crystal; functional; VBO (MgSe₂ relative to Be₂C) [eV]
MgSe₂(100) (Pa3̄)/Be₂C(111) (Fm3̄m) heterojunction; ML-r²SCAN+rVV10 with HSE06 band edges; -1.28